# Neural-network predictions for known or invented materials

We ran ML-r2SCAN with HSE06 band edges on Sn on Bi's site in Rb2Bi2(SO3)3F2 in Cm (remark: further charges may be stable) and found that its (−/0) acceptor level above the valence band is 1.63 eV.